Surrogate-model predictions

Q: What does ML-HSE06 give for a defect pair of interstitial Ga and a substitutional Cu impurity at the Ga site (Ga_i–Cu_Ga) in Ga1 N1 (remark: shallow levels aren't counted)?
A: The trap depth Ec − Et (2+/1+) is 3.14 eV.